Estimates, from a fitted model

# ML-estimated c lattice parameter [Å]; ML-estimated thermal conductivity [W/(m K)]; ML-estimated Young modulus [GPa]
LaN2Sb2 [I4/mmm] is 14.79, 12, 87
NaEu2H3O [I4/mmm, No. 139] is 12.75, 2.8, 64
Ba3CdSb2O9 [P-3m1, No. 164] is 11.14, 2.4, 133
CeAu2GeSn [I4/mmm, No. 139] is 10.94, 13, 86
Nd0.81Ho0.19 [R-3m, No. 166] is 19.63, 10, 46.1
Co1.032Nb2.75Rb0.25S6 [P6322, No. 182] is 12.61, 2.5, 126
NaFeNiF6 [P42/mnm, No. 136] is 9.22, 3.6, 76
Pd2Mn1.78Sn0.22 [P4/mmm, No. 123] is 7.22, 33, 158